compound & symmetry & method & result \\
\hline
Ca$_4$Mg$_3$Cu$_2$ & C2/m & ML-DFT (r2SCAN) & estimated E$_{gap}$ with SO coupling 0.00 eV \\
Pu$_6$HfO$_{12}$ & R$\bar{3}$ & ML-DFT (r2SCAN) & max. atomic moment 4.3 μB \\